# Estimates from a network trained on simulations for known or invented materials

Cs4NiPdSbP3 [P21/m] by ML-HSE06 => estimated band gap 1.19 eV
Eu3DyH5Cl7 [P21/m] by ML-HSE06 (remark: 4f levels left out) => estimated band gap 3.49 eV
sodium selenite [P21/c] by ML-HSE06 => estimated band gap 5.61 eV
Cs2BiCl [Cmcm] by ML-HSE06 => estimated band gap 0.65 eV
Cu2Pd3O8 [P-1] by ML-DD-RSH-CAM with spin-orbit coupling => estimated band gap 2.35 eV
Zn4CoS5 [I-4] by ML-HSE06 => estimated band gap 3.24 eV
Al3Te5 [Pmma] by ML-DD-r2SCANH with spin-orbit coupling => estimated band gap 1.32 eV
SrScZrN3 [Pmmn] by ML-HSE06 => estimated band gap 1.65 eV
K3Ag2FeCl9 [C2/m] by ML-HSE06 => estimated band gap 0.00 eV
BiZnO2 [Amm2] by ML-HSE06 => estimated band gap 0.00 eV
MnInAgClO4 [Pmma] by ML-HSE06 => estimated band gap 2.10 eV
SrReP [Amm2] by ML-HSE06 => estimated band gap 0.00 eV
RbSb2(Li2O4)F5 [P212121] by ML-HSE06 => estimated band gap 4.65 eV
Rb2Hf6MgO16 [P1] by ML-HSE06 => estimated band gap 4.73 eV
Ba2ZnAgF8 [C2/c] by ML-HSE06 => estimated band gap 2.72 eV
CaLiMg2W4O16 [P2/c] by ML-HSE06 => estimated band gap 0.07 eV
Ac2VFe2Ge2O12 [P-1] by ML-HSE06 => estimated band gap 2.68 eV
Na3Al2Bi3 [P21/m] by ML-HSE06 => estimated band gap 0.63 eV
CsBaCuO2 [Pnma] by ML-HSE06 => estimated band gap 3.20 eV
Th2TaNbN5 [Cmc21] by ML-HSE06 => estimated band gap 0.00 eV
Na12Nb5PoO24 [P1] by ML-HSE06 => estimated band gap 2.15 eV
Ba4GdTc3O12 [C2/m] by ML-HSE06 => estimated band gap 1.29 eV
CaPt(AsO4)F [Cm] by ML-HSE06 => estimated band gap 2.88 eV
Y2MnTe7 [Cmmm] by ML-HSE06 => estimated band gap 0.00 eV
CsBaNbS4 [P21/m] by ML-HSE06 => estimated band gap 3.26 eV
Gd4Cr4SiO20 [C2/m] by ML-HSE06 => estimated band gap 3.24 eV
Ga13N2 [R-3m] by ML-HSE06 => estimated band gap 0.00 eV
SnSeS [P3m1] by ML-HSE06 with spin-orbit coupling => estimated band gap 1.49 eV
Sr2HoBiO6 [Fm-3m] by ML-HSE06 (remark: 4f levels left out) => estimated band gap 3.77 eV
LiW2O4F5 [P21/c] by ML-G0W0 with spin-orbit coupling => estimated band gap 6.26 eV
NiSO3·6H2O [R3] by ML-HSE06 => estimated band gap 5.94 eV
ScGa2N3 [Immm] by ML-HSE06 => estimated band gap 2.22 eV